Machine-learning estimates, not calculations

cubic LaMg2 (111) grown on rhombohedral AgScO2 (11-20) by surrogate r2SCAN+rVV10 (remark: this method failed a lab check: work of separation) → work of separation 2.4 J/m²